ML-r2SCAN with HSE06 band edges predicts that Al substituting for Ge (AlGe) in SrCaGe (Pnma, orthorhombic) (in the growth that favours it most) (remark: further charges may be stable) has an E_form (EF at midgap) of 0.59 eV.